* glassy Ge-Se-As-Te (25 at.% Se, 13 at.% As and 6 at.% Te, balance Ge): ML-r²SCAN (remark: a learned potential made the glass) total dielectric constant (electronic + ionic) 22
* amorphous Ti40Si34Ca18Nb8 oxide: ML-r²SCAN (remark: a learned potential made the glass) total dielectric constant (electronic + ionic) 13
* amorphous Si95Nb5 oxide: ML-r²SCAN (remark: a learned potential made the glass) total dielectric constant (electronic + ionic) 4.0
* glassy Hf21.9Zr11Mg4.3Sr2O38.3N22.5: ML-r²SCAN (remark: a learned potential made the glass) total dielectric constant (electronic + ionic) 23
* amorphous Ga70Ge26Co4 oxide: ML-r²SCAN (remark: a learned potential made the glass) total dielectric constant (electronic + ionic) 11
* glassy Ta-Te-Bi-O (cation ratio Ta:Te:Bi = 56:32:12): ML-r²SCAN (remark: a learned potential made the glass) total dielectric constant (electronic + ionic) 21
* glassy P-Si-O (cation ratio P:Si = 96:4): ML-r²SCAN (remark: a learned potential made the glass) total dielectric constant (electronic + ionic) 5.3
* glassy Te-Sb-Ge (17 at.% Sb and 5 at.% Ge, balance Te): ML-r²SCAN (remark: a learned potential made the glass) total dielectric constant (electronic + ionic) 42